Machine-learning estimates, not calculations

ML-predicted HSE06 run on wurtzite GaN, nearest-neighbor pair of a Li_i interstitial and a chromium atom at an interstitial site (remark: shallow levels aren't counted) finished: transition level below conduction band (+3/+2) = 1.99 eV
ML-HSE06 run on cassiterite (SnO2), nearest-neighbour configuration of Si occupying one Sn site and substitutional Si on the Sn site finished: neutral complex dissociation energy = 0.27 eV
estimated HSE06 run on bixbyite In₂O₃, complex of C replacing O and vanadium at an interstitial site finished: binding energy (positive if they attract) (C_O(+2) + vanadium_i(+1) → C_O–vanadium_i(+3)) = 0.54 eV
estimated HSE06 run on zinc-blende GaP, silicon atom occupying a phosphorus site paired with strontium on the gallium site finished: complex binding energy, Si_P(-1) + Sr_Ga(0) → Si_P–Sr_Ga(-1) = 0.16 eV
ML-estimated HSE06 run on m-ZrO2, nearest-neighbor pair of an O interstitial and substitutional N on the O sublattice finished: energy lowering upon pairing, N_O(+4) + O_i(+2) → N_O–O_i(+6) = 0.9 eV
ML-HSE06 run on polar orthorhombic HfO2 [Pca21], substitutional In on the Hf site paired with interstitial N at nearest-neighbour distance finished: binding energy (positive if they attract) (In_Hf(-1) + N_i(-1) → In_Hf–N_i(-2)) = -0.09 eV
ML-predicted HSE06 run on alpha-quartz SiO2 [P3221], Fe_Si substitutional defect directly beside C substituting for Si finished: association energy for C_Si(0) + Fe_Si(0) → C_Si–Fe_Si(0) = 0.69 eV
ML-estimated HSE06 run on monoclinic Ga2O3, Sr on the Ga sublattice directly beside a single Cl atom replacing O finished: reaction energy gain for Cl_O(+1) + Sr_Ga(+1) → Cl_O–Sr_Ga(+2) = 0.11 eV
ML-estimated HSE06 run on bulk hexagonal BN, nearest-neighbor pair of a Ni atom at an interstitial site and substitutional Hf on the B sublattice finished: binding energy for all-neutral constituents = 1.62 eV
surrogate HSE06 run on rhombohedral LaAlO3, first-neighbour pair formed by W occupying one Al site and a single In atom replacing La finished: E_B (neutral) = 0.19 eV
ML-HSE06 run on α-quartz GeO2 [P3121], single Sn atom replacing Ge immediately neighbouring the Mg-on-Ge substitution finished: stabilization energy of the pair in Mg_Ge(0) + Sn_Ge(0) → Mg_Ge–Sn_Ge(0) = 0.54 eV
surrogate HSE06 run on 4H-SiC, Al_C-Sn_C complex (remark: shallow levels aren't counted) finished: +1/0 level, VBM-referenced = 1.36 eV